Estimated by a model fitted to DFT

According to ML-predicted r2SCAN+rVV10, Im-3m K(111) on Fm-3m Co(100) has an ideal work of separation (W<sub>sep</sub>) of 1.11 J/m2.
At the ML-predicted r2SCAN+rVV10 level, the rhombohedral YI<sub>3</sub>(0001)/trigonal CaZn<sub>2</sub>As<sub>2</sub>(0001) interface shows an ideal work of separation (W<sub>sep</sub>) of 0.28 J/m2.
According to ML-predicted r2SCAN+rVV10, the hexagonal Ru(10-10)/orthorhombic Cu<sub>3</sub>Sn(001) interface has an ideal work of separation (W<sub>sep</sub>) of 4.17 J/m2.
At the ML-predicted r2SCAN+rVV10 level, the Sr(111)/NbC(110) interface (remark: this method has passed no lab check, and failed one on pairs that react) shows a separation work of 2.45 J/m2.
At the ML-predicted r2SCAN+rVV10 level, the hexagonal Zr(10-10)/orthorhombic MoGe<sub>2</sub>(001) interface shows an ideal work of separation (W<sub>sep</sub>) of 3.99 J/m2.
According to ML-predicted r2SCAN+rVV10, the tetragonal RuO<sub>2</sub>(100)/cubic YPt<sub>3</sub>(100) interface has an ideal work of separation (W<sub>sep</sub>) of 2.62 J/m2.
At the ML-predicted r2SCAN+rVV10 level, the tetragonal K<sub>2</sub>HgO<sub>2</sub>(001)/cubic CsH(100) interface shows an ideal work of separation (W<sub>sep</sub>) of 0.24 J/m2.
At the ML-predicted r2SCAN+rVV10 level, Pa-3 PdSb2(110) on P-3m1 SnS2(0001) (remark: this method failed a lab check: work of separation) shows an ideal work of separation (W<sub>sep</sub>) of 0.54 J/m2.
At the ML-predicted r2SCAN+rVV10 level, Fd-3m TiW(100) [bcc (100)] on P4/nmm ZrS(001) shows an ideal work of separation (W<sub>sep</sub>) of 2.34 J/m2.
At the ML-predicted r2SCAN+rVV10 level, the trigonal Ba<sub>3</sub>MgNb<sub>2</sub>O<sub>9</sub>(01-11)/tetragonal MgGeAs<sub>2</sub>(001) interface shows an ideal work of separation (W<sub>sep</sub>) of 1.14 J/m2.
At the ML-predicted r2SCAN+rVV10 level, Pm-3m MgAu(110) on C2/c Cu6Sn5(001) shows an ideal work of separation (W<sub>sep</sub>) of 1.74 J/m2.
According to ML-predicted r2SCAN+rVV10, the monoclinic MoO<sub>2</sub>(010)/hexagonal AuSn(0001) interface has an ideal work of separation (W<sub>sep</sub>) of 0.75 J/m2.
At the ML-predicted r2SCAN+rVV10 level, P6/mmm AlB2(0001) on Fm-3m ErAs(100) shows an ideal work of separation (W<sub>sep</sub>) of 1.45 J/m2.
At the ML-predicted r2SCAN+rVV10 level, the orthorhombic NiB(111)/orthorhombic TiSi(210) interface shows an ideal work of separation (W<sub>sep</sub>) of 2.89 J/m2.
At the ML-predicted r2SCAN+rVV10 level, the monoclinic Bi<sub>2</sub>O<sub>3</sub>(010)/cubic Xe(111) interface shows an ideal work of separation (W<sub>sep</sub>) of 0.15 J/m2.
According to ML-predicted r2SCAN+rVV10, I4/mmm VNi3(101) on Fm-3m NiSi2(110) has an ideal work of separation (W<sub>sep</sub>) of 4.16 J/m2.
At the ML-predicted r2SCAN+rVV10 level, Cmcm LaRh(010) on Fdd2 Y3Ge5(001) shows an ideal work of separation (W<sub>sep</sub>) of 2.01 J/m2.
At the ML-predicted r2SCAN+rVV10 level, the orthorhombic Cu<sub>2</sub>ZnSiS<sub>4</sub>(010)/trigonal CaO<sub>2</sub>H<sub>2</sub>(0001) interface shows an ideal work of separation (W<sub>sep</sub>) of 0.29 J/m2.
At the ML-predicted r2SCAN+rVV10 level, the cubic ScAs(100)/tetragonal TiH<sub>2</sub>(101) interface shows an ideal work of separation (W<sub>sep</sub>) of 1.36 J/m2.
According to ML-predicted r2SCAN+rVV10, P21212 Pd7Se4(010) on P4/mmm FePt(001) has an ideal work of separation (W<sub>sep</sub>) of 3.22 J/m2.
According to ML-predicted r2SCAN+rVV10, P63/mmc Zr2InN(0001) on Fm-3m Al(100) has an ideal work of separation (W<sub>sep</sub>) of 3.8 J/m2.
At the ML-predicted r2SCAN+rVV10 level, the trigonal ZrTe<sub>2</sub>(0001)/monoclinic ZnSiO<sub>3</sub>(110) interface (remark: this method failed a lab check: work of separation) shows an ideal work of separation (W<sub>sep</sub>) of 0.3 J/m2.
At the ML-predicted r2SCAN+rVV10 level, the cubic YMg(110)/cubic Ti<sub>3</sub>AlN(100) interface shows an ideal work of separation (W<sub>sep</sub>) of 2.18 J/m2.
At the ML-predicted r2SCAN+rVV10 level, the cubic GaAs(110)/tetragonal BaTe<sub>2</sub>(112) interface shows an ideal work of separation (W<sub>sep</sub>) of 0.62 J/m2.
At the ML-predicted r2SCAN+rVV10 level, P4/mmm TlAlF4(001) on Fd-3m La2Sn2O7(100) shows an ideal work of separation (W<sub>sep</sub>) of 1.34 J/m2.
At the ML-predicted r2SCAN+rVV10 level, the tetragonal V<sub>3</sub>B<sub>2</sub>(201)/hexagonal MgB<sub>2</sub>(10-10) interface shows an ideal work of separation (W<sub>sep</sub>) of 5.08 J/m2.
At the ML-predicted r2SCAN+rVV10 level, the TaN(10-11) [P-6m2]/orthorhombic Cu<sub>2</sub>GeTe<sub>3</sub>(010) interface shows an ideal work of separation (W<sub>sep</sub>) of 2.4 J/m2.
At the ML-predicted r2SCAN+rVV10 level, the rhombohedral PdCoO<sub>2</sub>(01-12)/tetragonal HgCdTe<sub>2</sub>(100) [zincblende (110)] interface (remark: this method failed a lab check: work of separation) shows an ideal work of separation (W<sub>sep</sub>) of 0.7 J/m2.
At the ML-predicted r2SCAN+rVV10 level, the trigonal ZrTe<sub>2</sub>(0001)/cubic Ta(111) interface shows an ideal work of separation (W<sub>sep</sub>) of 1.82 J/m2.
At the ML-predicted r2SCAN+rVV10 level, the hexagonal WS<sub>2</sub>(0001)/tetragonal HfSiO<sub>4</sub>(101) interface shows an ideal work of separation (W<sub>sep</sub>) of 0.48 J/m2.
At the ML-predicted r2SCAN+rVV10 level, tetragonal Cu2ZnGeS4(110) on top of trigonal BaMg2P2(0001) shows an ideal work of separation (W<sub>sep</sub>) of 0.89 J/m2.
According to ML-predicted r2SCAN+rVV10, the cubic Au(111)/cubic VTc(111) interface has an ideal work of separation (W<sub>sep</sub>) of 3.26 J/m2.